Surrogate-model predictions

At the ML-predicted r²SCAN+rVV10 level, the Y₂C (0001)/HfB₂ (101̄1) interface shows an ideal work of separation of 2.75 J m⁻². At the ML-predicted r²SCAN+rVV10 level, the NiS (112̄0)/PbF₂ (111) interface (remark: this method failed a lab check: work of separation) shows an ideal work of separation of 0.54 J m⁻². According to ML-predicted r²SCAN+rVV10, the NiS (022̄1)/YbPd (111) interface has an ideal work of separation of 2.29 J m⁻². According to ML-predicted r²SCAN+rVV10, the TbMg (111)/RbO (011) interface (remark: this method failed a lab check: work of separation) has an ideal work of separation of 0.74 J m⁻². According to ML-predicted r²SCAN+rVV10, the Co₂FeAl (110)/monoclinic MoTe₂ (001) interface has an ideal work of separation of 1.28 J m⁻². According to ML-predicted r²SCAN+rVV10, the Hf₃Ge₂ (111)/Ta₂GaC (0001) interface has an ideal work of separation of 4.13 J m⁻². According to ML-predicted r²SCAN+rVV10, the Nb₄O₅ (201)/TlErS₂ (0001) interface (remark: this method failed a lab check: work of separation) has an ideal work of separation of 0.51 J m⁻². At the ML-predicted r²SCAN+rVV10 level, Pnma Cr3C2(001) on Fd-3m LaRh2(100) shows an ideal work of separation of 3.85 J m⁻². At the ML-predicted r²SCAN+rVV10 level, Cmcm ZrSi2(010) on Pm-3m Ni3Si(100) shows an ideal work of separation of 5.29 J m⁻². At the ML-predicted r²SCAN+rVV10 level, Fm-3m Rh(110) on Fm-3m NaCl(110) (remark: this method failed a lab check: work of separation) shows an ideal work of separation of 0.87 J m⁻². According to ML-predicted r²SCAN+rVV10, the Zr₃O (0001)/MnAl (001) interface has an ideal work of separation of 3.92 J m⁻². At the ML-predicted r²SCAN+rVV10 level, Tl(0001) on OsO2(110) (rutile structure) (remark: this method has passed no lab check, and failed one on pairs that react) shows an ideal work of separation of 1.37 J m⁻².